Neither calculated nor measured, every value below is a machine-learned model's estimate of what the named method would find. Some random noise has been added.

Applied to TiAl(101)/tetragonal zirconia-structured HfO$_2$(001) with Mn at an areal density of 5.2 nm^-2 between film and substrate (remark: not checked against measurements), ML-predicted r²SCAN gives the relaxed separation energy per unit area as about 1.42 J/m2.
If ML-predicted r²SCAN is used for the Zn_i defect at the interface of Si(111) with an overlayer of Ti$_3$Pt$_5$ (remark: an idealized interface), the resulting segregation energy per dopant atom is about -2.4 eV.
The short answer is that the ML-predicted HSE06 complex binding energy (neutral defects, positive if bound) for the sodium–hydrogen complex (Na<sub>Ge</sub>–H<sub>Ge</sub>) in diamond-cubic germanium is 2.25 eV.
For the association energy (positive means attraction) for neutral pair from neutral constituents of the Sb_O-Te_O complex in beta-Ga2O3, ML-predicted HSE06 yields about 0.0 eV.
For the Zr interstitial at the interface of Si(110) with an overlayer of Mo (remark: an idealized interface), we find the ML-predicted r²SCAN segregation energy (negative when the best interface site is more stable than a site inside the semiconductor) to be -3.0 eV.
Property: binding energy (positive if they attract) (between neutral defects); system: interstitial Cl next to interstitial O in diamond-cubic Ge (Fd-3m); ML-predicted HSE06 value: about 0.84 eV.
Entry for a Cd substitutional next to a Sc substitutional in Si: ML-predicted HSE06 pair binding energy (positive if bound) for neutral defects = 1.6 eV.
Turning to an overlayer of Ag(001) on Al-terminated Ti$_2$AlC(0001) with Zr at 10.3 atoms per nm² at the buried interface (remark: this method has passed no lab check, and failed one on pairs that react), the ML-predicted r2SCAN+rVV10 relaxed work of separation amounts to about 3.0 J/m2.
In the ML-predicted HSE06 description of H on Si's site next to Zr on Si's site in zinc-blende SiGe (F-43m, an ordered alloy), the binding energy (positive if they attract) (between neutral defects) is about 2.08 eV.
Next is the Be2NV complex in diamond-cubic Ge (Fd-3m), where ML-predicted HSE06 puts the vacancy-dopant cluster binding energy (amount by which the neutral cluster lies below all its isolated neutral parts) at about 2.8 eV.
